Estimated by a model fitted to DFT

Crystal & Functional & Remark & Result \\
\hline
Nb(110) on N-ended TaN(0001) (tungsten carbide structure) & ML-r2SCAN+rVV10 & this method has passed no lab check, and failed one on pairs that react & separation work 6.22 J/m^2 \\
NbPd$_3$(001) [I4/mmm]/Cr$_3$Si(100) [Pm$\bar{3}$n] interface & ML-r2SCAN+rVV10 & - & ideal work of separation (W$_{sep}$) 4.67 J/m^2 \\
V$_3$Si(110) [Pm$\bar{3}$n]/RuSi(110) [P2$_1$3] interface & ML-r2SCAN+rVV10 & this method failed a lab check: work of separation & ideal work of separation (W$_{sep}$) 5.47 J/m^2 \\
P63/mmc CrSb(10-10) on Fm-3m Pt(110) & ML-r2SCAN+rVV10 & - & ideal work of separation (W$_{sep}$) 3.63 J/m^2 \\
Sc$_3$InN(100) [Pm$\bar{3}$m]/Pd$_3$S(001) [Cmcm] interface & ML-r2SCAN+rVV10 & - & ideal work of separation (W$_{sep}$) 3.44 J/m^2 \\
Pt(100) [Fm$\bar{3}$m]/FeNi(100) [P4/mmm] interface & ML-r2SCAN+rVV10 & - & ideal work of separation (W$_{sep}$) 5.33 J/m^2 \\
P4/mbm V3B2(110) on P63/mmc Ta2AlC(0001) & ML-r2SCAN+rVV10 & - & ideal work of separation (W$_{sep}$) 6.04 J/m^2 \\
Ir$_2$Si(001) [Pnma]/MgNb$_2$O$_6$(100) [Pbcn] interface & ML-r2SCAN+rVV10 & this method failed a lab check: work of separation & ideal work of separation (W$_{sep}$) 1.21 J/m^2 \\
Cr$_3$C(001) [Pnma]/TaAs$_2$(20$\bar{1}$) [C2/m] interface & ML-r2SCAN+rVV10 & - & ideal work of separation (W$_{sep}$) 4.04 J/m^2 \\
Cr$_2$AlC(0001) [P6$_3$/mmc]/Pb(111) [Fm$\bar{3}$m] interface & ML-r2SCAN+rVV10 & - & ideal work of separation (W$_{sep}$) 2.83 J/m^2 \\
Hf$_3$Si$_2$(111) [P4/mbm]/AlN(10$\bar{1}$0) [P6$_3$mc] interface & ML-r2SCAN+rVV10 & this method failed a lab check: work of separation & ideal work of separation (W$_{sep}$) 2.79 J/m^2 \\
Hf(10$\bar{1}$1) [P6$_3$/mmc]/Na$_2$PtO$_2$(001) [Immm] interface & ML-r2SCAN+rVV10 & this method failed a lab check: work of separation & ideal work of separation (W$_{sep}$) 2.02 J/m^2 \\
ZnO(10$\bar{1}$0) [P6$_3$mc]/SrO$_2$(001) [I4/mmm] interface & ML-r2SCAN+rVV10 & - & ideal work of separation (W$_{sep}$) 0.83 J/m^2 \\
Li2Se (110) [Fm-3m]/Cs2PtCl6 (110) [Fm-3m] & ML-r2SCAN+rVV10 & - & ideal work of separation (W$_{sep}$) 0.24 J/m^2 \\
Pnma CsPbBr3(010) on F-43m TiNiSn(110) & ML-r2SCAN+rVV10 & - & ideal work of separation (W$_{sep}$) 1.1 J/m^2 \\
Nb$_2$AlC(0001) [P6$_3$/mmc]/Y$_4$C$_5$(100) [Pbam] interface & ML-r2SCAN+rVV10 & - & ideal work of separation (W$_{sep}$) 2.31 J/m^2 \\
V$_2$AlC(0001) [P6$_3$/mmc]/KErTe$_2$(0001) [R$\bar{3}$m] interface & ML-r2SCAN+rVV10 & this method failed a lab check: work of separation & ideal work of separation (W$_{sep}$) 0.43 J/m^2 \\
Ag(100) [Fm$\bar{3}$m]/GeS(100) [Pnma] interface & ML-r2SCAN+rVV10 & this method failed a lab check: work of separation & ideal work of separation (W$_{sep}$) 0.97 J/m^2 \\
TaC(100) [Fm$\bar{3}$m]/Ru$_4$Si$_3$(001) [Pnma] interface & ML-r2SCAN+rVV10 & - & ideal work of separation (W$_{sep}$) 3.06 J/m^2 \\
Pnma LaYO3(001) on F-43m AlSb(110) & ML-r2SCAN+rVV10 & - & ideal work of separation (W$_{sep}$) 1.83 J/m^2 \\
Ru(0001) [P6$_3$/mmc]/Ti$_5$Al$_2$C$_3$(0001) [R$\bar{3}$m] interface & ML-r2SCAN+rVV10 & - & ideal work of separation (W$_{sep}$) 5.5 J/m^2 \\
Mo$_3$Al$_2$C(100) [P4$_1$32]/WP$_2$(010) [Cmc2$_1$] interface & ML-r2SCAN+rVV10 & - & ideal work of separation (W$_{sep}$) 2.97 J/m^2 \\
LuMg(111) [Pm$\bar{3}$m]/CaHBr(001) [P4/nmm] interface & ML-r2SCAN+rVV10 & this method failed a lab check: work of separation & ideal work of separation (W$_{sep}$) 0.36 J/m^2 \\
WSe$_2$(0001) [P6$_3$/mmc]/RbGeI$_3$(110) [Pm$\bar{3}$m] interface & ML-r2SCAN+rVV10 & - & ideal work of separation (W$_{sep}$) 0.16 J/m^2 \\